These calculated values have been blurred a little, so none is exact

wurtzite AlN, Si_Al-N_i complex by approximate HSE06 -> transition level above valence band (+2/+1) 0.83 eV
rhombohedral LaAlO3, Si_Al substitution beside substitutional nitrogen on the oxygen sublattice by approximate HSE06 -> +4/+1 ionization level above the VBM 1.11 eV
β-Ga2O3, Ca-on-Ga substitution and a single C atom replacing O on neighbouring sites by approximate HSE06 (remark: the host may rearrange around C_O–Ca_Ga(+1)) -> thermodynamic charge transition level (+1/0) from the valence band 3.14 eV
4H-SiC, substitutional B on the C site in the first coordination shell of the C vacancy by approximate HSE06 -> 0/-1 level, VBM-referenced 1.66 eV
cubic BAs, vacancy on the As site by approximate HSE06 (remark: v_As(0) can rearrange into a lower defect; v_As(-1) can rearrange into a lower defect) -> location of ε(0/-1) above the valence band edge 0.9 eV
monoclinic HfO2, niobium replacing a hafnium atom paired with a Sn_Hf substitution by approximate HSE06 -> (+1/0) level measured from the valence band maximum 3.9 eV
quartz-type GeO2, complex of a vacancy on the Ge sublattice and Hf on the Ge sublattice at nearest-neighbour separation by approximate HSE06 (remark: Hf_Ge–v_Ge(-2) can rearrange into a lower defect; Hf_Ge–v_Ge(-4) may not be converged) -> thermodynamic -2/-4 level above the valence band 4.82 eV
zinc-blende GaAs, nearest-neighbor pair of a vacant gallium site and a sulfur atom occupying an arsenic site by approximate HSE06 -> position of the 0/-1 level above the VBM 0.04 eV
alpha-SnO (space group P4/nmm), 1NN complex of a vacancy on the O sublattice with Y at a site normally held by Sn by approximate HSE06 (remark: Y_Sn–v_O(+3) has rearranged away from the named sites; Y_Sn–v_O(+1) has rearranged away from the named sites) -> ε(+3/+1) referenced to the valence band edge 0.05 eV
bulk 2H-WSe2, H_i defect paired with a single H interstitial at nearest-neighbour distance by approximate HSE06 -> ε(+2/0) referenced to the valence band edge 0.24 eV
monoclinic ZrO2, nearest-neighbor pair of a Mg_Zr substitution and chlorine in place of one oxygen atom by approximate HSE06 (remark: the host may rearrange around Cl_O–Mg_Zr(+1)) -> transition level above valence band (+3/+1) 0.98 eV
α-Al2O3, Cl substituting for O paired with Zr occupying one Al site at nearest-neighbour distance by approximate HSE06 (remark: Cl_O–Zr_Al(-1) has rearranged away from the named sites; the host may rearrange around Cl_O–Zr_Al(-1)) -> location of ε(0/-1) above the valence band edge 7.47 eV